Estimated by a model fitted to DFT

At the ML-estimated r2SCAN+rVV10 level, Fddd TiSi2(010) on P-421m BaSe3(100) (remark: this method failed a lab check: work of separation) shows a separation work of 1.56 J/m2.

According to ML-estimated r2SCAN+rVV10, 3C-Ag(111)/trigonal Tm$_2$O$_2$S(0001) (remark: this method failed a lab check: work of separation) has a separation work of 0.91 J/m2.

According to ML-estimated r2SCAN+rVV10, β-Co(111)/rhombohedral KBrO$_3$(11$\bar{2}$0) (remark: this method failed a lab check: work of separation) has a separation work of 3.52 J/m2.

According to ML-estimated r2SCAN+rVV10, Pm-3m ScAl3(100) on Fm-3m HfN(100) has a separation work of 2 J/m2.

At the ML-estimated r2SCAN+rVV10 level, orthorhombic PtGe(001)/tetragonal Pt$_2$Si(101) shows a separation work of 2.41 J/m2.

At the ML-estimated r2SCAN+rVV10 level, cubic PbTiO$_3$(100)/cubic GeTe(100) shows a separation work of 0.68 J/m2.

According to ML-estimated r2SCAN+rVV10, tetragonal TaP(103)/rhombohedral Sb$_2$Te$_3$(0001) (remark: this method failed a lab check: work of separation) has a separation work of 0.55 J/m2.

According to ML-estimated r2SCAN+rVV10, hexagonal barium nickelate (11-20) with a cubic ZrRu(110) overlayer (remark: this method failed a lab check: work of separation) has a separation work of 4.78 J/m2.

According to ML-estimated r2SCAN+rVV10, AlB2-type YbSi$_2$(11$\bar{2}$0)/monoclinic Ni$_5$Ge$_3$(100) has a separation work of 3 J/m2.

According to ML-estimated r2SCAN+rVV10, cubic LaMg$_2$(100)/cubic BP(100) (remark: this method failed a lab check: work of separation) has a separation work of 3.16 J/m2.

At the ML-estimated r2SCAN+rVV10 level, β-Ta$_2$N(10$\bar{1}$0)/hexagonal NiAs(10$\bar{1}$0) shows a separation work of 2.92 J/m2.

According to ML-estimated r2SCAN+rVV10, cubic TaC(100)/face-centered cubic Al(110) has a separation work of 1.68 J/m2.